Machine-learning estimates, not calculations

Q: What does estimated r2SCAN+rVV10 give for Ce(001) on ZnO(10−10) (wurtzite structure) (remark: this method failed a lab check: a work of adhesion's change between two substrates)?
A: The interfacial cleavage energy is 2.2 J/m2.

Task: estimate the estimated r2SCAN+rVV10 result for a film of cadmium(0001) [P63/mmc] on Sr2PdO3(001) [Immm] (remark: this method failed a lab check: work of separation).
Answer: work of separation (WoS) 0.7 J/m2

Q: What does estimated r2SCAN+rVV10 give for a film of zinc telluride (110) [F-43m] on cesium hexafluorogermanate (111) [Fm-3m]?
A: The work of separation (WoS) is 0.1 J/m2.

Task: estimate the estimated r2SCAN+rVV10 result for a film of LuPd(110) [Pm-3m] on KLaTe2(01-12) [R-3m] (remark: this method failed a lab check: work of separation).
Answer: work of separation (WoS) 0.9 J/m2

Task: estimate the estimated r2SCAN+rVV10 result for a film of ruthenium aluminide (110) on calcium titanate (001) (remark: this method failed a lab check: a work of adhesion's change between two substrates).
Answer: interfacial cleavage energy 1.5 J/m2

Task: estimate the estimated r2SCAN+rVV10 result for a film of Pd7Se2(100) [P21/c] on NaRhO2(0001) [R-3m] (remark: this method failed a lab check: work of separation).
Answer: work of separation (WoS) 1.1 J/m2

Task: estimate the estimated r2SCAN+rVV10 result for a film of indium monoselenide (0001) [R3m] on potassium manganese fluoride (111) [Pm-3m].
Answer: work of separation (WoS) 0.2 J/m2

Task: estimate the estimated r2SCAN+rVV10 result for C2/m As2Te3(001) on Fm-3m MnSe(100).
Answer: work of separation (WoS) 0.5 J/m2